Surrogate-model predictions

## In(101)/K2NiF4-structured Sr2TiO4(001) interface
estimated r²SCAN+rVV10 results
remark: this method failed a lab check: a work of adhesion's change between two substrates
work of interfacial separation per unit area: 0.7 J/m2

## Ti3O(10-11) (P-31c)/Au(111) (Fm-3m) interface
estimated r²SCAN+rVV10 results
interface separation energy: 4.1 J/m2

## V8N(110) (P42/mnm)/Cu2SnTe3(010) (Imm2) interface
estimated r²SCAN+rVV10 results
interface separation energy: 2.9 J/m2

## LaCuO3(01-12) (R-3c)/MgTe(11-20) (P63mc) interface
estimated r²SCAN+rVV10 results
remark: this method failed a lab check: work of separation
interface separation energy: 2 J/m2

## YPd3(100) (Pm-3m)/TlF(100) (Pbcm) interface
estimated r²SCAN+rVV10 results
remark: this method failed a lab check: work of separation
interface separation energy: 1.1 J/m2

## LaNi2(110) (Fd-3m)/TiSi2(010) (Cmcm) interface
estimated r²SCAN+rVV10 results
interface separation energy: 3.6 J/m2

## Pm-3n W(111) on Pm-3n Nb3Pt(111)
estimated r²SCAN+rVV10 results
interface separation energy: 6.4 J/m2

## HfN(100) (Fm-3m)/RbF(100) (Fm-3m) interface
estimated r²SCAN+rVV10 results
remark: this method failed a lab check: work of separation
interface separation energy: 0.6 J/m2

## Cmcm ScGe2(001) on Pm-3m K3OI(100)
estimated r²SCAN+rVV10 results
remark: this method failed a lab check: work of separation
interface separation energy: 1.3 J/m2

## InAs(111)A (F-43m)/SrIn2P2(0001) (P63/mmc) interface
estimated r²SCAN+rVV10 results
interface separation energy: 1.2 J/m2

## TaNi3(010) (Pmmn)/Mg(0001) (P63/mmc) interface
estimated r²SCAN+rVV10 results
interface separation energy: 3.3 J/m2

## Pm-3m ZrIr3(100) on P63/mcm Zr5Al3C(10-10)
estimated r²SCAN+rVV10 results
interface separation energy: 5.8 J/m2

## ThSe(100) (Fm-3m)/TaTe4(100) (P4/mcc) interface
estimated r²SCAN+rVV10 results
interface separation energy: 1 J/m2

## VTc(110) (Pm-3m)/Nb3S4(10-10) (P63/m) interface
estimated r²SCAN+rVV10 results
interface separation energy: 2.4 J/m2

## Bi(0001)/fluorite-structured CeO2(111) interface
estimated r²SCAN+rVV10 results
remark: this method failed a lab check: a work of adhesion's change between two substrates
work of interfacial separation per unit area: 0.4 J/m2

## Mn3Ga(001) (I4/mmm)/Al(110) (Fm-3m) interface
estimated r²SCAN+rVV10 results
interface separation energy: 3.3 J/m2

## Th2N2Te(101) (I4/mmm)/Sm2O2S(0001) (P-3m1) interface
estimated r²SCAN+rVV10 results
interface separation energy: 1.1 J/m2

## SrSnO3(101) (Pnma)/RbAu(100) (Pm-3m) interface
estimated r²SCAN+rVV10 results
interface separation energy: 1.2 J/m2

## SnF3(100) (Fm-3m)/InP(110) (F-43m) interface
estimated r²SCAN+rVV10 results
interface separation energy: 0.5 J/m2

## Fm-3m Rh(100) on P21/c Co2Al9(001)
estimated r²SCAN+rVV10 results
interface separation energy: 5.5 J/m2

## Sr2Nb5O9(001) (P4/mmm)/TbZn(110) (Pm-3m) interface
estimated r²SCAN+rVV10 results
interface separation energy: 2 J/m2

## Ir2P(110) (Fm-3m)/CuInS2(110) (I-42d) interface
estimated r²SCAN+rVV10 results
remark: this method failed a lab check: work of separation
interface separation energy: 1.9 J/m2

## Fm-3m Mg2Ge(110) on Pm-3m LaAlO3(110)
estimated r²SCAN+rVV10 results
interface separation energy: 1.4 J/m2

## FeSi(110) (P213)/PbS(100) (Fm-3m) interface
estimated r²SCAN+rVV10 results
interface separation energy: 1.2 J/m2

## Ni3C(01-12) (R-3c)/PdCu3(110) (Pm-3m) interface
estimated r²SCAN+rVV10 results
interface separation energy: 3.9 J/m2

## Ir3Ge7(100) (Im-3m)/Mo(100) (Im-3m) interface
estimated r²SCAN+rVV10 results
interface separation energy: 4.2 J/m2

## Zn(0001)/Y-terminated aluminium diboride-structured YB2(11−21) interface
estimated r²SCAN+rVV10 results
remark: this method has passed no lab check, and failed one on pairs that react
work of interfacial separation per unit area: 1.8 J/m2

## Hf5Al3N(10-10) (P63/mcm)/SrRuO3(010) (Pnma) interface
estimated r²SCAN+rVV10 results
interface separation energy: 4.4 J/m2

## ZrSi2(010) (Cmcm)/CaTiO3(010) (Pnma) interface
estimated r²SCAN+rVV10 results
remark: this method failed a lab check: work of separation
interface separation energy: 3 J/m2

## BaPd(010) (Cmcm)/CaO(100) (Fm-3m) interface
estimated r²SCAN+rVV10 results
remark: this method failed a lab check: work of separation
interface separation energy: 0.4 J/m2

## Al(111) (Fm-3m)/KNiF3(100) (Pm-3m) interface
estimated r²SCAN+rVV10 results
remark: this method failed a lab check: work of separation
interface separation energy: 0.6 J/m2

## P63/mmc AgCoO2(10-10) on I4/mmm Ca2ZnN2(001)
estimated r²SCAN+rVV10 results
interface separation energy: 0.9 J/m2